Output of a DFT surrogate for real and hypothetical materials (not first-principles results)

With ML-r2SCAN, we obtain for the Rh(Bi) alloy at 900 K a Gibbs free energy of grain boundary segregation of -0.91 eV.
Calculations on Cr in Pt at 500 K with ML-r2SCAN yield a Gibbs free energy of grain boundary segregation of 0.06 eV.